Q: What does ML-DFT-r2SCAN give for Ti₃Ta on top of a-HfO₂, interfacial oxygen 7 nm⁻² (remark: a learned potential made the glass; this method failed a lab check)?
A: The Φm,eff is 3.7 eV.

Task: estimate the ML-DFT-r2SCAN result for crystalline Au₃Pd on top of a-HfO₂ (remark: a learned potential made the glass; this method failed a lab check).
Answer: Φm,eff 5.2 eV

Q: What does ML-DFT-r2SCAN give for PbSi₃ on top of a-HfSiO₄ (remark: a learned potential made the glass; this method failed a lab check)?
A: The Φm,eff is 4.3 eV.

Q: What does ML-DFT-r2SCAN give for crystalline Ti3Os on amorphous HfO2 (remark: a learned potential made the glass; this method failed a lab check)?
A: The Φm,eff is 3.7 eV.